Values estimated by a neural network for real and hypothetical materials:

1. KTaO3/KTa0.25Sb0.75O3 on YInO3(001): an ML model of a dielectric-dependent hybrid+SOC (remark: this method failed a lab check) conduction band offset ΔEc (positive if lower in the first layer) -1.1 eV